formula & space group & case & theory & remark & result \\
\hline
amorphous Si18Ge2Se80 & - & - & ML-r2SCAN with HSE06's shift & a learned potential made the glass; this method failed a lab check & predicted Tauc gap 1.8 eV \\
YPt$_3$–H-terminated diamond(001) interface & - & - & ML-DFT (r2SCAN) & - & interface energy 1.6 J/m² \\
PbTa$_2$V$_2$O$_{11}$ & R-3m, No. 166 & - & ML-DFT (r2SCAN) & - & mean linear thermal expansion at 300 K 4 ppm/K \\
interface between crystalline Hf$_3$PtN$_4$ and a-ZrO$_2$, with 4.5 interfacial O atoms per nm² & - & - & ML-DFT (r2SCAN) & a learned potential made the glass; this method failed a lab check & effective work function 4.2 eV \\
NbRuSb & F-43m, No. 216 & nitrogen incorporated on the antimony sublattice & ML-hybrid DFT (HSE06) & further charges may be stable & transition level above valence band (+1/0) 0.3 eV \\
Rb2SeBr2Cl4 & I4/m & - & ML-HSEsol & - & electronic permittivity 4.0 \\
interface between Re$_3$Zr and a-ZrO$_2$, with 4.5 interfacial O atoms per nm² & - & - & ML-DFT (r2SCAN) & a learned potential made the glass; this method failed a lab check & effective work function 4.0 eV \\
LiZn$_2$GaSe$_4$(110) surface & I-42m, No. 121 & - & ML-r2SCAN+rVV10 & - & ionization potential 6.1 eV \\
ordered Mg$_{0.25}$Hg$_{0.25}$Cd$_{0.5}$S & I-42m, No. 121 & aluminum incorporated on the magnesium sublattice & ML-r2SCAN+rVV10 with HSE06 band edges & further charges may be stable & transition level above valence band (+1/0) 2.2 eV \\
Pb$_2$ThHfO$_6$(100) surface & P4bm, No. 100 & - & ML-DFT (r2SCAN) & - & surface energy 0.8 J/m2 \\
GaN–a-Sc$_{0.6}$Sr$_{0.4}$O$_{1.3}$ interface & - & - & ML-r2SCAN with hybrid band edges & a learned potential made the glass; this method failed a lab check & electron barrier 1.8 eV \\
YCr2CoP2 & Pmn21 & (120) surface & ML-DFT (r2SCAN) & - & work function 3.8 eV \\